Estimates for ideal, clean interfaces

[ML-estimated r2SCAN+rVV10] cubic LuS(100) with a body-centered cubic Ta(100) overlayer: work of separation = 2.05 J/m^2
[ML-estimated r2SCAN+rVV10] Pnnm PtGe2(110) on Fm-3m NdTe(100): work of separation = 1.29 J/m^2
[ML-estimated r2SCAN+rVV10] monoclinic Ga2S3(010) with a NaCl-type InTe(110) overlayer (remark: this method failed a lab check: work of separation): work of separation = 0.48 J/m^2
[ML-estimated r2SCAN+rVV10] NiAl(110) on Ti-ended Ti2AlN(0001) (211 MAX structure) (remark: this method has passed no lab check, and failed one on pairs that react): work of separation = 4.55 J/m^2
[ML-estimated r2SCAN+rVV10] rhombohedral RbHoS2(10-14) with a tetragonal ZrAl3(101) overlayer (remark: this method failed a lab check: work of separation): work of separation = 1.05 J/m^2
[ML-estimated r2SCAN+rVV10] orthorhombic Cs2Se3(010) with a cubic LaRu2(110) overlayer (remark: this method failed a lab check: work of separation): work of separation = 1.62 J/m^2
[ML-estimated r2SCAN+rVV10] NaCl-type LiI(100) with a rhombohedral KPrO2(10-14) overlayer: work of separation = 0.47 J/m^2
[ML-estimated r2SCAN+rVV10] cubic In2O3(110) with an orthorhombic YAlO3(100) overlayer: work of separation = 1.99 J/m^2
[ML-estimated r2SCAN+rVV10] tetragonal TmOI(001) with a cubic Cu3NbS4(100) overlayer: work of separation = 0.46 J/m^2
[ML-estimated r2SCAN+rVV10] Pmc21 InGaN2(100) [wurtzite (11-20)] on F-43m CuI(110): work of separation = 0.82 J/m^2
[ML-estimated r2SCAN+rVV10] Fd-3m ScNi2(100) on Fd-3m Ge(111) (remark: this method failed a lab check: work of separation): work of separation = 2.91 J/m^2
[ML-estimated r2SCAN+rVV10] trirutile-type Bi2MgO6(110) with a cubic FeCo(110) overlayer (remark: this method failed a lab check: work of separation): work of separation = 4.68 J/m^2
[ML-estimated r2SCAN+rVV10] rhombohedral LaCuO2(01-12) with a matlockite-type NdOCl(001) overlayer: work of separation = 0.65 J/m^2
[ML-estimated r2SCAN+rVV10] tetragonal SrAu2O4(100) with a cubic LaPb3(111) overlayer (remark: this method failed a lab check: work of separation): work of separation = 2.55 J/m^2
[ML-estimated r2SCAN+rVV10] Fm-3m ThN(100) on Pnma Sn2S3(001) (remark: this method failed a lab check: work of separation): work of separation = 2.55 J/m^2
[ML-estimated r2SCAN+rVV10] tetragonal Mo3B2(100) with a hexagonal Pm(0001) overlayer: work of separation = 3.6 J/m^2
[ML-estimated r2SCAN+rVV10] tetragonal InPS4(100) with a Cu3Au-type NbIr3(111) overlayer (remark: this method failed a lab check: work of separation): work of separation = 1.85 J/m^2
[ML-estimated r2SCAN+rVV10] orthorhombic SrHfO3(010) with a rhombohedral RbDyO2(0001) overlayer: work of separation = 0.37 J/m^2
[ML-estimated r2SCAN+rVV10] cubic NiMnSb(110) with a full-Heusler Co2FeAl(110) overlayer: work of separation = 3.97 J/m^2
[ML-estimated r2SCAN+rVV10] Pm-3m TiIr3(110) on F-43m ScPdSb(100) (remark: this method failed a lab check: work of separation): work of separation = 3.33 J/m^2
[ML-estimated r2SCAN+rVV10] RuAl(110) on NbO(110) (niobium monoxide structure) (remark: this method has passed no lab check, and failed one on pairs that react): work of separation = 3.44 J/m^2
[ML-estimated r2SCAN+rVV10] β-Mn-type Mo3Al2C(110) with a cubic Ta3Al2C(110) overlayer: work of separation = 5.82 J/m^2
[ML-estimated r2SCAN+rVV10] P4/mbm Mo3B2(201) on Pm-3m Sc3InN(110): work of separation = 3.07 J/m^2
[ML-estimated r2SCAN+rVV10] cubic CoSi(100) with a β-Co(110) overlayer: work of separation = 3.54 J/m^2